Surrogate-model predictions

Crystal & Space group & Case & Theory & Remark & Result \\
\hline
monoclinic HfO2 & P21/c & Re on Hf's site next to interstitial vanadium (V, which isn't a vacancy) & surrogate HSE06 & shallow levels aren't counted & charge-state transition level (−/2−) referenced to the VBM 4.86 eV \\
lanthanum aluminate & R3̄c, no. 167 & Caᵢ migration, rhombohedral, q=+2 & estimated r2SCAN & - & migration barrier 1.64 eV \\
monoclinic zirconia & P2₁/c, no. 14 & potassium interstitial paired with a lutetium dopant on a zirconium site & ML-HSE06 & shallow levels aren't counted & charge-state transition level (+/0) referenced to the VBM 0.35 eV \\
h-boron nitride & P6₃/mmc, no. 194 & silicon dopant on a boron site paired with a nitrogen-on-boron antisite defect & ML-estimated HSE06 & shallow levels aren't counted & charge-state transition level (+/0) under the CBM 2.45 eV \\
diamond cubic silicon & Fd3̄m, no. 227 & iron interstitial paired with substitutional arsenic & ML-estimated HSE06 & - & binding energy (EF = Ev + Eg/2, positive = bound) -0.17 eV \\
anatase TiO2 & I41/amd & interstitial Fe next to interstitial Fe & ML-estimated HSE06 & shallow levels aren't counted & charge-state transition level (2+/+) referenced to the VBM 3.62 eV \\
cobalt disilicide & Fm3̄m, no. 225 & diffusion of the In_Si-V_Si complex, fluorite-type & ML-estimated r2SCAN & - & migration barrier 2.27 eV \\
rock-salt magnesium oxide & - & copper dopant on a magnesium site paired with a carbon dopant on a magnesium site & ML-HSE06 & - & binding energy (C_Mg²⁺ + Cu_Mg⁺ → (C_Mg-Cu_Mg)³⁺, positive = bound) 0.22 eV \\
alumina & C2/m, no. 12 & diffusion of the Re_Al-V_Al complex, θ-phase, q=-3 & ML-estimated HSE06 & - & migration barrier 2.88 eV \\
4H-silicon carbide & P6₃mc, no. 186 & nitrogen interstitial paired with an aluminum dopant on a carbon site & surrogate HSE06 & shallow levels aren't counted & charge-state transition level (2+/+) under the CBM 2.16 eV \\
beta-Si3N4 & P63/m & N on Si's site next to Ti on Si's site & ML-estimated HSE06 & shallow levels aren't counted & charge-state transition level (4−/5−) referenced to the VBM 5.4 eV \\
Cu2O & Pn-3m & Ca on Cu's site next to Mg on Cu's site & ML-estimated HSE06 & - & binding energy (n-type limit, EF = Ec, positive = bound) 0.42 eV \\
HfSiO4 & I41/amd & B on Si's site next to C on O's site & ML-estimated HSE06 & shallow levels aren't counted & charge-state transition level (0/−) referenced to the VBM 4.01 eV \\
monoclinic gallium oxide & - & carbon interstitial paired with an antimony dopant on a gallium site & ML-HSE06 & - & binding energy (Sb_Ga²⁺ + Cᵢ²⁺ → (Sb_Ga-Cᵢ)⁴⁺, positive = bound) -1.4 eV \\
α-gallium nitride & - & titanium dopant on a gallium site paired with an iron dopant on a gallium site & ML-predicted HSE06 & - & binding energy (EF = Ev + Eg/2, positive = bound) 0.07 eV \\
zinc telluride & F4̄3m, no. 216 & Mnᵢ migration, zinc-blende, q=+3 & ML-estimated HSE06 & - & migration barrier 0.88 eV \\
wurtzite aluminum nitride & P6₃mc, no. 186 & oxygen dopant on a nitrogen site paired with a lanthanum dopant on an aluminum site & surrogate HSE06 & - & binding energy (La_Al⁰ + O_N⁺ → (La_Al-O_N)⁺, positive = bound) 0.74 eV \\
InGaZnO4 & P2/m & Si on Ga's site next to interstitial N, an ordered alloy & surrogate HSE06 & shallow levels aren't counted & charge-state transition level (3+/2+) referenced to the VBM 0.58 eV \\
ZB gallium arsenide & - & silicon dopant on a gallium site paired with an aluminum dopant on a gallium site & ML-HSE06 & - & binding energy (Al_Ga⁰ + Si_Ga⁺ → (Al_Ga-Si_Ga)⁺, positive = bound) -0.02 eV \\
rutile tin dioxide & P4₂/mnm, no. 136 & manganese interstitial paired with a vacancy on the tin sublattice & surrogate HSE06 & shallow levels aren't counted & charge-state transition level (+/−) referenced to the VBM 1.92 eV \\
wurtzite ZnO & P63mc & Al on Zn's site next to N on O's site & surrogate HSE06 & - & binding energy (Al_Zn⁺ + N_O⁰ → (Al_Zn-N_O)⁺, positive = bound) 0.03 eV \\
zirconium silicate & I4₁/amd, no. 141 & potassium interstitial paired with a cadmium dopant on a silicon site & ML-estimated HSE06 & - & binding energy (Cd_Si⁰ + Kᵢ⁺ → (Cd_Si-Kᵢ)⁺, positive = bound) 0.59 eV \\
MoS2 & P63/mmc & Ru migration by the interstitial mechanism, bulk 2H, charge +1 & estimated r2SCAN & - & migration barrier 1.19 eV \\
CuAu-type In₀.₅Ga₀.₅As & - & chromium interstitial paired with a vacancy on the arsenic sublattice, chemically ordered alloy & ML-estimated HSE06 & - & binding energy (neutral pair from neutral constituents, positive = bound) 0.73 eV \\
ordered Hf₀.₅Zr₀.₅O₂ & Pc, no. 7 & carbon interstitial paired with a cadmium dopant on a hafnium site, chemically ordered alloy & ML-estimated HSE06 & - & binding energy (Cd_Hf²⁻ + Cᵢ⁴⁺ → (Cd_Hf-Cᵢ)²⁺, positive = bound) 2.54 eV \\
alpha-quartz silica & - & oxygen self-interstitial paired with a carbon interstitial & ML-HSE06 & - & binding energy (Cᵢ⁰ + Oᵢ²⁻ → (Cᵢ-Oᵢ)²⁻, positive = bound) 1.21 eV \\
hexagonal lanthanum oxide & P3̄m1, no. 164 & carbon dopant on an oxygen site paired with an arsenic dopant on a lanthanum site & ML-estimated HSE06 & shallow levels aren't counted & charge-state transition level (0/−) under the CBM 1.64 eV \\
calcium fluoride & Fm3̄m, no. 225 & diffusion of the Br_F-V_F complex, fluorite-type, q=+1 & ML-estimated r2SCAN & - & migration barrier 1.97 eV \\
zinc-blende GaP & F-43m & Cd on Ga's site next to interstitial N & estimated HSE06 & shallow levels aren't counted & charge-state transition level (−/2−) referenced to the VBM 1.63 eV \\
diamond-cubic germanium & - & substitutional tellurium paired with substitutional tellurium & estimated HSE06 & - & binding energy (Te_Ge²⁺ + Te_Ge²⁺ + 2 e⁻ → (Te_Ge-Te_Ge)²⁺, positive = bound) -0.13 eV \\